Predictions of a model fitted to DFT.

When a Ti2Ga/gallium antimonide (100) Schottky junction is calculated with ML-r²SCAN, the interface energy is 0.7 J/m².
When Mo5Si3 on Ge(001) is calculated with ML-r2SCAN with HSE06 band edges (remark: this method failed a lab check), the electron barrier is 0.6 eV.
We ran ML-r2SCAN+rVV10 on PdTeI2 (space group P-1) and found that its electron effective mass is 0.4 electron masses.
We ran ML-r²SCAN on Al3ZnSc3Si2 (space group P-62m) and found that its predicted band gap is 0.0 eV.